Estimates, from a fitted model

Columns: ML-estimated volume per atom [Å³ per atom]; ML-estimated enthalpy of formation ΔH_f [eV/atom]; ML-estimated bulk modulus [gigapascals]; ML-estimated melting temperature [K]
SrTlRu = 25 -0.12 61 1100
HoSi2H6ClO2 = 13.8 -1.13 22.7 660
K2NiH4 = 16.6 -0.23 15.8 690
SrSi12O10 = 16.4 -1.91 62 1400
Sr2TmSbO6 (No. 225) = 13.8 -3.06 148 2500
GaGeTe3 = 30 -0.27 35.1 840
Cs2GeS3 = 34 -1.18 16.1 970
Tl2Na4Ca2O5 (No. 136) = 16.6 -1.81 52 1100
KZr2NiCl11 = 26 -1.89 15.5 800
YbCr2Si2Pt = 15.7 -0.64 135 1700
Sr2GaCu2 = 25 -0.24 39.2 900
SrNaPrO3 = 15.7 -2.98 85 1900
rubidium copper trifluoride = 14.4 -2.39 48.5 1100
Te2As3H7S3 = 18.6 -0.03 11.4 410
Ba0.6La0.43Ti0.57Fe0.4O3 = 13.0 -3.17 135 1900
K6Li12Be6CO17 = 11.3 -2.32 58 1300
H6C7I2 = 13.9 0.14 9.7 460
Pr3Au13Ir4 = 18.5 -0.34 151 1600
TlLuP2S6 = 23 -0.89 26.7 1100
PtC2O4S3H8Cl2 = 13.7 -0.62 12.3 430
CaSi2Rh = 17.9 -0.76 103 1600
KNd6PS12 = 23 -2.01 64 1600
PrCoB5O10 = 9.3 -2.75 157 1400
La7Te10 = 33 -1.77 58 2000
Ag3MoClO4 = 16.2 -1.11 56 920
Sc2CdC = 17.9 -0.61 91 1700
FeTeS2Cl5O2 = 25 -0.81 12.7 450
RbWBr6 = 32 -0.96 11.5 620
Ce2PbPd5 = 19.5 -0.79 101 1400
RbScAs2H2O8 = 13.8 -2.01 40.9 1100
Pr6Nb2S7O6 = 18.5 -2.84 94 1900
K2RbV2BO8 = 15.9 -2.48 32.3 1100